Estimates from a network trained on simulations for materials that may not exist (not simulated directly).

We ran ML-r2SCAN on CuCo5Ga4 (P4/mmm) and found that its ωp,min is 2.18 eV.

When LaAu3B (P4mm) is calculated with ML-r2SCAN, the ωp,min is 4.67 eV.